Predictions of a model fitted to DFT.

We ran ML-r2SCAN on rhombohedral VPtCo2 in R-3m and found that its spin polarisation at the Fermi level is -62 %. We ran ML-r²SCAN+rVV10 shifted to the HSE06 gap on triclinic Sc6H8N2S6 in P-1 and found that its ν_d is 11.0.